Estimates for ideal, clean interfaces

Fm-3m Co(110) with a Pm-3m CuAu3(100) overlayer; estimated r2SCAN+rVV10; work of separation: 3.6 J/m²
Pnma MoO3(100) with a Fm-3m NdSe(100) overlayer; estimated r2SCAN+rVV10 (remark: this method failed a lab check: work of separation); work of separation: 1.7 J/m²
Pm-3m NbO(100) with an I41/amd Zr9S2(001) overlayer; estimated r2SCAN+rVV10; work of separation: 3.7 J/m²
P6/mmm YGa2(0001) with an Ibam V6Si5(011) overlayer; estimated r2SCAN+rVV10; work of separation: 2.6 J/m²
P63/mmc SrAgP(10-10) with a Pm-3m FeRh(110) overlayer; estimated r2SCAN+rVV10 (remark: this method failed a lab check: work of separation); work of separation: 1.7 J/m²
I-42d CuGaS2(101) with a Fm-3m Co(111) overlayer; estimated r2SCAN+rVV10 (remark: this method failed a lab check: work of separation); work of separation: 2 J/m²
P-6m2 TaN(11-20) on Pm-3m YZn(110); estimated r2SCAN+rVV10; work of separation: 4 J/m²
R-3c InF3(10-14) with a Fm-3m KI(100) overlayer; estimated r2SCAN+rVV10; work of separation: 0.7 J/m²